According to ML-r²SCAN with HSE06 band edges, ZrMo2 deposited on α-Ga2O3(0001) (remark: this method failed a lab check) has an n-type SBH of 0.2 eV.

According to ML-r²SCAN, intermetallic AgLa12Bi3 [P4/mmm] has a predicted energy gap of 0.0 eV.